tetragonal AgBBr4 (I-4) by ML-r2SCAN and r2SCAN+rVV10 => optical permittivity ε_opt 3.53
trigonal CaZn2FeH8 (P-3m1) by ML-hybrid DFT (HSE06) => optical permittivity ε_opt 4.24
Pb4MgSe5 (C2/m) by ML-r2SCAN and r2SCAN+rVV10 => optical permittivity ε_opt 13.8
rhombohedral KScS2 (R-3m) by ML-hybrid DFT (HSE06) => optical permittivity ε_opt 4.84
triclinic Pa6O11 (P-1) by ML-HSE06, on the structure from r2SCAN+U => optical permittivity ε_opt 8.7
monoclinic Li2BiO3 (C2/m) by ML-DFT (r2SCAN) => optical permittivity ε_opt 5.17
SrMg2Te3 (Immm) by ML-DFT (r2SCAN) => optical permittivity ε_opt 6.77
tetragonal Al4SiSe4 (I-4) by ML-HSEsol => optical permittivity ε_opt 6.59